At the ML-r2SCAN meta-GGA level, Ca₂RhPtP₂ [P-6m2, no. 187] shows a heat of formation of -1.19 eV per atom. At the ML-r²SCAN+rVV10 level, Ca3GaSb3 [P21/c] shows a heat of formation of -0.98 eV per atom. At the ML-r2SCAN meta-GGA level, SnGe₂Te₄ [R-3m, no. 166] shows a heat of formation of -0.08 eV per atom. At the ML-r2SCAN meta-GGA level, Y₃Be₂Mo₃Rh₃O₂₀ [P-1, no. 2] shows a heat of formation of -2.38 eV per atom. According to ML-r2SCAN meta-GGA, AgCoMgF₆ [P-31c, no. 163] has a heat of formation of -2.48 eV per atom. According to ML-r2SCAN meta-GGA, AlReO₃ [Pmn2₁, no. 31] has a heat of formation of -2.23 eV per atom. According to ML-DFT (PBEsol), Ag2Pd2O7 [Fd-3m] has a heat of formation of -0.26 eV per atom. According to ML-r2SCAN meta-GGA, La3YPd4 [P4/mmm] has a heat of formation of -0.80 eV per atom.